Wherever a method is named below, the value is a machine-learned estimate of what it would give, not a calculation or measurement. Some random noise has been added.

Within ML-r2SCAN, the dopant segregation energy for an interstitial Co atom located at the Si(001)/Pt5Ga3 boundary (remark: an idealized interface) comes to about -1.6 eV.
The value we adopt for the ML-r2SCAN interfacial work of separation of Al-ended AlB2(0001) (aluminium diboride structure) coated with Cd(0001), with a sheet density of 1.1e15 Cr atoms per cm² at the boundary (remark: not checked against measurements) is 2.2 J/m2.
Question: For Pd at an interstitial site sitting between the Mo3Ge film and the Si(110) surface (remark: an idealized interface), what is the energy of segregation (dopant at the optimal interface site minus dopant in the semiconductor) in ML-r2SCAN? Answer: -2.26 eV.
ML-r2SCAN+rVV10 puts the relaxed work of separation (impurity left on the energetically preferred surface) for the In(101)-on-Al2O3(0001) (corundum structure) interface carrying 7.7 N atoms per square nanometre (remark: this method failed a lab check: a work of adhesion's change between two substrates) at 1.8 J/m².
Going by ML-HSE06, the defect-defect binding energy for the 1NN complex of one Sc atom in an interstitial position with F substituting for Si in SiGe (remark: all defects neutral) should be 2.9 eV.
Method: ML-HSE06; property: pair dissociation energy (energy needed to split the neutral pair into isolated neutral defects); structure: the nearest-neighbour pair of the Na_i defect and the Hf vacancy in monoclinic HfO2; value: about 7.47 eV.
ML-HSE06 puts the binding energy (drop in energy from two distant neutral defects to one neutral pair) for the nearest-neighbour configuration of a single Fe atom replacing Ge and a single P atom replacing Si in SiGe, ordered as zinc blende (the real alloy is random) at 1.8 eV.
With the ML-r2SCAN functional, the relaxed work of separation for Ir(001)/Ga2O3(11-20) (corundum structure) with 5.2e14 atoms/cm² of Cl between film and substrate (remark: not checked against measurements) works out to about 0.16 J/m².
Checked the ML-r2SCAN interface segregation energy for Hf at an interstitial site where YPb2 meets Si(111) (remark: an idealized interface) and got about -2.56 eV.
Based on ML-r2SCAN, the segregation energy per dopant atom for the Gd5Si3/Ge(111) heterointerface hosting one Fe atom in an interstitial position (remark: an idealized interface) is estimated at about -3.5 eV.
Note on Nb on Ge(001) with a single N interstitial at the interface (remark: an idealized interface): solute segregation energy (energy with the dopant at its preferred interface site less that with it in the semiconductor) with ML-r2SCAN is about -4.6 eV.
Using ML-r2SCAN+rVV10, we find that the work of separation after relaxation for Bi(0001) bonded to B-ended ZrB2(0001) (aluminium diboride structure) with a sheet density of 1.2e15 Cl atoms per cm² in between (remark: this method has passed no lab check, and failed one on pairs that react) is about 1.3 J/m2.
The ML-HSE06 number for the binding energy of Zr at an interstitial site adjacent to Hf substituting for Zn in ZnSe (remark: all defects neutral) is 0.8 eV.
The predicted complex binding energy (sum of the two neutral formation energies minus that of the neutral pair) for cuprite Cu2O containing Sc at a site normally held by Cu and the H interstitial as nearest neighbours, using ML-HSE06, is 1.59 eV.
Note on substitutional Sr on the Si site directly beside substitutional Mg on the Ge site in SiGe (F-43m) (remark: all defects neutral): pair binding energy with ML-HSE06 is about 2.9 eV.
The predicted minimum segregation energy (interface minus semiconductor interior, at the most favourable site) for the B_Si substitutional defect in the interfacial region of YGe/Si(110) (remark: an idealized interface), using ML-r2SCAN, is -1.1 eV.
With the ML-HSE06 functional, the binding energy (energy released when two neutral defects form a neutral pair) for a defect pair in GaAs with one vanadium atom in an interstitial position next to substitutional Mo on the Ga site works out to 2.1 eV.
We consider Sc at an interstitial site sitting between the Yb3Si5 (AlB2 type with ordered vacancies) film and the Ge(001) surface (remark: an idealized interface), for which the ML-r2SCAN interfacial segregation energy is -1.56 eV.
